crystal  space group  functional  average LO phonon energy [meV]
Sr₂MgSi₂O₇  No. 14  ML-r²SCAN  53.6
SrPdPt₂O₆  No. 65  ML-r²SCAN  41.9
Be2GeRuPb2O8  P-1  ML-r²SCAN  46.1
NiZnO₂  No. 122  ML-r²SCAN  66.1
Cd₂As₂SeS₄  No. 44  ML-r2SCAN+rVV10 and r2SCAN  24.1
KVN₂  No. 15  ML-r²SCAN  62.6
Ti₂RuO₆  No. 60  ML-r²SCAN  77.5
Rb4U3O8(AsO4)2  P21/m  ML-r²SCAN  38.8
BaSrBi₂O₅  No. 62  ML-r²SCAN  43.9
La₂ZrO₅  No. 62  ML-r²SCAN  65.0
MgCaO₂  No. 156  ML-r²SCAN  72.1
Rb₃Pu₃PaMn₂O₁₈  No. 4  ML-r²SCAN  44.4
La₃Ag₃Se₂SO₃  No. 2  ML-r²SCAN  33.8
Ca₂MgWO₆  No. 12  ML-r²SCAN  73.7
Ba4Hf3S10  I4/mmm  ML-r2SCAN+rVV10 and r2SCAN  33.2
In₂Ag₅PbF₁₅  No. 229  ML-r²SCAN  30.7